| formula | theory | remark | formation energy [eV/atom] |
|---|---|---|---|
| amorphous Si68Y20Sc7La5 oxide | ML-r2SCAN | a learned potential made the glass | -3.18 |
| amorphous S55Y36Al9 oxynitride with 36% N | ML-r2SCAN | a learned potential made the glass | -2.23 |
| a-Sb11Ga14Te53Se22 | ML-r2SCAN+D3 | a learned potential made the glass | -0.14 |
| amorphous Si60Al31Sc9 oxynitride with 33% N | ML-r2SCAN | a learned potential made the glass | -2.35 |
| amorphous Sb58Y21Ta21 oxynitride with 40% N | ML-r2SCAN | a learned potential made the glass | -1.68 |
| amorphous 46Al2O3-54SiO2 (mol%) | ML-r2SCAN | a learned potential made the glass | -3.03 |
| a-Y0.68Si0.19Mg0.13O1.113N0.278 | ML-r2SCAN | a learned potential made the glass | -3.04 |
| a-Si40Ga10S31As19 | ML-r2SCAN+D3 | a learned potential made the glass | -0.31 |
| amorphous 28.9Al2O3-53.7SiO2-12.1TiO2-5.4La2O3 (mol%) | ML-r2SCAN | a learned potential made the glass | -3.09 |
| amorphous Ga19Te52Se29 | ML-r2SCAN+D3 | a learned potential made the glass | -0.18 |
| a-Si0.6Sc0.4O1.075N0.483 | ML-r2SCAN | a learned potential made the glass | -2.58 |
| amorphous 81SiO2-19Sc2O3 (mol%) | ML-r2SCAN | a learned potential made the glass | -3.12 |
| a-As27Sb18Ge17S38 | ML-r2SCAN+D3 | a learned potential made the glass | -0.07 |
| a-Ga16Si16As68 | ML-r2SCAN+D3 | a learned potential made the glass | -0.28 |
| amorphous 54SiO2-24.8Y2O3-21.2Ta2O5 (mol%) | ML-r2SCAN | a learned potential made the glass | -3.23 |
| amorphous 38.2La2O3-24.4Al2O3-37.4SiO2 (mol%) | ML-r2SCAN | a learned potential made the glass | -3.40 |
| amorphous Te22S78 | ML-r2SCAN+D3 | a learned potential made the glass | 0.08 |
| a-Si0.77Al0.23O1.59N0.197 | ML-r2SCAN | a learned potential made the glass | -2.69 |
| a-Se57S43 | ML-r2SCAN+D3 | a learned potential made the glass | 0.08 |
| a-Ge11S89 | ML-r2SCAN+D3 | a learned potential made the glass | -0.05 |
| a-As16Sb12S72 | ML-r2SCAN+D3 | a learned potential made the glass | -0.04 |
| a-Ge11Al7As4Te78 | ML-r2SCAN+D3 | a learned potential made the glass | 0.02 |
| amorphous Si46Y35Al19 oxynitride with 25% N | ML-r2SCAN | a learned potential made the glass | -2.77 |
| amorphous 42.9Y2O3-26.8Ta2O5-21.4SiO2-8.9Sc2O3 (mol%) | ML-r2SCAN | a learned potential made the glass | -3.38 |
| amorphous Ge30Si2Se68 | ML-r2SCAN+D3 | a learned potential made the glass | -0.18 |
| amorphous 50Al2O3-36.1SiO2-13.9Y2O3 (mol%) | ML-r2SCAN | a learned potential made the glass | -3.20 |
| amorphous 47.7Al2O3-35.8Y2O3-16.5SiO2 (mol%) | ML-r2SCAN | a learned potential made the glass | -3.38 |
| amorphous 90.5Al2O3-9.5MgO (mol%) | ML-r2SCAN | a learned potential made the glass | -3.10 |
| amorphous Sc59Si41 oxynitride with 20% N | ML-r2SCAN | a learned potential made the glass | -2.94 |
| a-As19Ge7Ga7Se32Sb35 | ML-r2SCAN+D3 | a learned potential made the glass | -0.12 |
| a-Ge22Ga13Se50Te15 | ML-r2SCAN+D3 | a learned potential made the glass | -0.25 |
| amorphous Si67Y33 oxynitride with 20% N | ML-r2SCAN | a learned potential made the glass | -2.79 |